the interface of In₀.₅Ga₀.₅As₀.₀₆₂₅Sb₀.₉₃₇₅ with In₀.₄₃₇₅Al₀.₅₆₂₅As₀.₆₈₇₅Sb₀.₃₁₂₅ (substrate: InAs(001)) was studied in ML-HSE06 + SOC (remark: this method failed a lab check), where its hole barrier from the first layer into the second equals 0.69 eV.